Formula  Symmetry  Theory  Remark  ω_max(Γ) [cm^-1]
OS2Tm2  P21/c, no. 14  ML-r2SCAN meta-GGA  without LO-TO splitting  539
BaMnO6Rh  P312, no. 149  ML-r2SCAN meta-GGA  without LO-TO splitting  668
Bi2O6Rb  C2/m, no. 12  ML-PBEsol+U  without LO-TO splitting  627
Sc2WO6  P2/c  ML-r2SCAN meta-GGA  without LO-TO splitting  869
Zn3Sc3TaSi2O14  P321  ML-r²SCAN+U  without LO-TO splitting  993
SrFe2Ag3P4O15  Pnma  ML-r²SCAN+U  without LO-TO splitting  1174
MnO5SiTi  C2/c, no. 15  ML-r²SCAN+U  without LO-TO splitting  993
Al3As5CdSn  P21, no. 4  ML-r2SCAN meta-GGA  without LO-TO splitting  363
Fe2Zr  P63/mmc, no. 194  ML-r2SCAN meta-GGA  without LO-TO splitting  324
CaO2Rb  R-3m, no. 166  ML-r2SCAN meta-GGA  without LO-TO splitting  600
Hg3S5SnZn  P4/ncc, no. 130  ML-r²SCAN+rVV10  without LO-TO splitting  337
manganese diselenide  Pa-3, no. 205  ML-r2SCAN meta-GGA  without LO-TO splitting  258
AlCa4Cr2S10Sb  P4/mmm, no. 123  ML-r2SCAN meta-GGA  without LO-TO splitting  433
Nb8O24SnSr3  C2, no. 5  ML-r2SCAN meta-GGA  without LO-TO splitting  903
C13H15NO3  Cc, no. 9  ML-r²SCAN+rVV10  without LO-TO splitting  3224
C4H12N2Se2Zn  P21, no. 4  ML-r²SCAN+rVV10  without LO-TO splitting  3487
Mo8O21S7Y8  Pma2, no. 28  ML-r²SCAN+U  without LO-TO splitting  782
MgMnO2  R-3m, no. 166  ML-r2SCAN meta-GGA  without LO-TO splitting  537
Ca2F10Li4Pd  P21/c, no. 14  ML-r2SCAN meta-GGA  without LO-TO splitting  558
B6CrInS18Sr6  R-3, no. 148  ML-r²SCAN+U  without LO-TO splitting  881
Bi2C4O6  C2/m, no. 12  ML-r²SCAN+rVV10  without LO-TO splitting  1791
BBaScSe4  P21/m, no. 11  ML-r²SCAN+rVV10  without LO-TO splitting  552
Ca6S8Ta  Fm-3m, no. 225  ML-r2SCAN meta-GGA  without LO-TO splitting  325
Ag9BBr3CsY6  P2/m, no. 10  ML-r²SCAN+rVV10  without LO-TO splitting  338
Be2Ga2GeP6Sn  I-42m, no. 121  ML-r2SCAN meta-GGA  without LO-TO splitting  566
F6H5HfNa3Sr  C2/c, no. 15  ML-r2SCAN meta-GGA  without LO-TO splitting  2241
Al2CsO6Sb  I41/a, no. 88  ML-HSE06 hybrid DFT  without LO-TO splitting  923
cadmium metatantalate  P4/n, no. 85  ML-HSE06 hybrid DFT  without LO-TO splitting  924
LiClO4·3H2O  P63mc, no. 186  ML-r²SCAN+rVV10  without LO-TO splitting  3775
Dy5Cu3Ni3Ag  R-3m  ML-r2SCAN meta-GGA  without LO-TO splitting  207
As4Hf3  Cmc21, no. 36  ML-r²SCAN+rVV10  without LO-TO splitting  250
Li4Ni2O12Sn3Sr2  P-1, no. 2  ML-r2SCAN meta-GGA  without LO-TO splitting  681